crystal  symmetry  functional  effective mass of a hole (m*$_h$) [m_e]
InLuF$_6$  R$\bar{3}$m  ML-r²SCAN  2.74
BaIn2(V2O7)2  P-1  ML-r2SCAN+U  7.4
Hg2TeI2  I-42d  ML-r2SCAN+rVV10  0.92
Hf$_5$CaRa$_4$O$_{15}$  R$\bar{3}$m  ML-r²SCAN  2.27